- R-3m Sb(0001) on P4/nmm PrSF(001): ML-r2SCAN+rVV10 with HSE06 band edges (remark: this method failed a lab check; 4f levels left out) electron barrier 0.00 eV
- C2/m titanium monoxide (201)/F-43m zinc selenide (110) interface: ML-r2SCAN+rVV10 with HSE06 band edges (remark: this method failed a lab check) electron barrier 0.43 eV
- Fm-3m Co2MnSi (111)/P6_3/mmc manganese telluride (11-20) interface: ML-r2SCAN+rVV10 with HSE06 band edges (remark: this method failed a lab check) electron barrier 0.64 eV
- P4/mmm titanium aluminide (001)/Pna2_1 zinc silicon nitride (010) interface: ML-r2SCAN+rVV10 with HSE06 band edges (remark: this method failed a lab check) electron barrier 1.86 eV
- Fm-3m LaMg3 (100)/F-43m SiGe (110) interface: ML-r2SCAN+rVV10 with HSE06 band edges (remark: this method failed a lab check) electron barrier 0.73 eV
- Pnma ZrPtGe (100)/Fd-3m magnesium aluminate (100) interface: ML-r2SCAN+rVV10 with HSE06 band edges (remark: this method failed a lab check) electron barrier 2.59 eV
- P6/mmm LaZn5 (10-10)/F-43m boron arsenide (110) interface: ML-r2SCAN+rVV10 with HSE06 band edges (remark: this method failed a lab check) electron barrier 1.37 eV
- P2_1/c Pt5Se4 (001)/P-3m1 hafnium disulfide (0001) interface: ML-r2SCAN+rVV10 with HSE06 band edges (remark: this method failed a lab check) electron barrier 0.39 eV